Estimated by a model fitted to DFT

crystal  space group  case  theory  result
ZrO2 (zirconium oxide)  P42/nmc, no. 137  interstitial vanadium diffusion, tetragonal, +2 charge state  ML-DFT-r2SCAN  migration barrier 2.35 eV
anatase TiO2  -  I_O with a neighbouring V_O with charge +1  ML-estimated HSE06  migration energy 2.96 eV
Al2O3  C2/m  migration of interstitial rhenium, θ-phase, charge +1  ML-r2SCAN  long-range migration barrier 0.92 eV
YOF  -  Te interstitial, q = +2, rhombohedral  ML-estimated r2SCAN  migration barrier 1.59 eV
Cu2O  Pn-3m  Ag(i) [+2], cuprite  ML-predicted r2SCAN  long-range migration barrier 0.42 eV
CdTe  F-43m  migration of interstitial nitrogen, zinc-blende, charge 0  surrogate r2SCAN  migration barrier 0.85 eV
InP  F-43m  interstitial Mo diffusion, zinc-blende, charge +3  estimated r2SCAN  migration enthalpy 1.67 eV
HfO2  Pca21  Pd migration by the interstitial mechanism, polar orthorhombic, charge +2  ML-predicted HSE06  kinetic barrier to long-range diffusion 2.38 eV
SiC  -  Re on C moving with a neighbouring V_C [0], 3C  ML-predicted r2SCAN  migration energy 4.7 eV
rhombohedral LaAlO3  -  0 state of Mn atom at an interstitial site  ML-predicted HSE06  energy barrier for diffusion (excluding formation) 1.25 eV
SnO2  P42/mnm  +2 state of diffusing Ta interstitials, rutile  ML-HSE06  migration energy 1.56 eV
BeO  P63mc  Ga_O–V_O complex in the +1 charge state, wurtzite  surrogate r2SCAN  kinetic barrier to long-range diffusion 4.11 eV
GeO2  P42/mnm  Al(i) in the +1 charge state, rutile  ML-r2SCAN  migration barrier 1.56 eV
ZnTe  F-43m  W_Zn bound to a nearest-neighbour Zn vacancy in the -2 charge state, zinc-blende  surrogate r2SCAN  activation energy for migration 1.63 eV
GaSb  -  +2 state of diffusing Be interstitials, zinc-blende  surrogate HSE06  migration enthalpy 0.5 eV
ZrSiO4  I41/amd  Al on interstitial sites in the +1 charge state, zircon-type  surrogate HSE06  migration barrier 1.31 eV